{"compound": "Sr₃BiN(110) with a BeSe(110) overlayer", "method": "ML-r²SCAN+rVV10", "remark": "this method failed a lab check", "work of separation per unit area [J/m²]": 0.4}
{"compound": "TiH₂(101) with a V(110) overlayer", "method": "ML-r²SCAN+rVV10", "remark": "this method failed a lab check", "work of separation per unit area [J/m²]": 3.9}